Estimated by a model fitted to DFT

Ru2B3 (10-12) with a TaO2 (110) overlayer
functional: surrogate r2SCAN+rVV10
work of separation: 2.5 J/m²

P4/mmm CoPt(001) on F-43m ScPdSb(110)
functional: surrogate r2SCAN+rVV10
remark: this method failed a lab check: work of separation
work of separation: 3 J/m²

Cmcm ZrSi2(001) on F-43m CdSe(110)
functional: surrogate r2SCAN+rVV10
remark: this method failed a lab check: work of separation
work of separation: 0.9 J/m²

ZnTe (110) with a Mo3Ge (110) overlayer
functional: surrogate r2SCAN+rVV10
remark: this method failed a lab check: work of separation
work of separation: 2.4 J/m²